# A fitted model's guesses

With ML-r2SCAN+rVV10, we obtain for the (111) surface of Ca2La3YBi6 (P2/m) a work function Φ of 4.11 eV.